Estimates for ideal, clean interfaces

Calculations on Nb5Ge3(101) on a Ti5Te4(100) substrate with estimated r²SCAN+rVV10 yield a work of separation (WoS) of 1.64 J m-2.
Calculations on PbI2(0001) [4H polytype] on a NbBO4(110) substrate with estimated r²SCAN+rVV10 yield a work of separation (WoS) of 0.19 J m-2.
Calculations on HfGe2(010) on an IrAs3(100) substrate with estimated r²SCAN+rVV10 (remark: this method failed a lab check: work of separation) yield a work of separation (WoS) of 2.06 J m-2.
Calculations on the Mo(110)–ReB2(10−10) interface with estimated r²SCAN+rVV10 (remark: this method has passed no lab check, and failed one on pairs that react) yield an interfacial cleavage energy of 5.61 J m-2.
With estimated r²SCAN+rVV10, we obtain for I-4 Cu2ZnSnS4(100) on Pnma Cs2S(100) a work of separation (WoS) of 0.58 J m-2.
With estimated r²SCAN+rVV10, we obtain for Pm-3m VTc(100) on Pm-3n Nb3Ge(111) a work of separation (WoS) of 5.06 J m-2.
Calculations on Li2O(111) on a LaFeO3(110) substrate with estimated r²SCAN+rVV10 yield a work of separation (WoS) of 0.92 J m-2.
With estimated r²SCAN+rVV10, we obtain for SrZnF4(001) on a CdO(100) substrate a work of separation (WoS) of 0.74 J m-2.
With estimated r²SCAN+rVV10, we obtain for LuMg(100) on a GeF2(100) substrate (remark: this method failed a lab check: work of separation) a work of separation (WoS) of 3.81 J m-2.
Calculations on Pm-3n W(100) on Pnma Ir2Si(001) with estimated r²SCAN+rVV10 yield a work of separation (WoS) of 5.41 J m-2.
Calculations on V8N(110) on a RbAu(110) substrate with estimated r²SCAN+rVV10 (remark: this method failed a lab check: work of separation) yield a work of separation (WoS) of 1.65 J m-2.
Calculations on Ti3SiC2(0001) on a Tm2O2S(0001) substrate with estimated r²SCAN+rVV10 (remark: this method failed a lab check: work of separation) yield a work of separation (WoS) of 2.71 J m-2.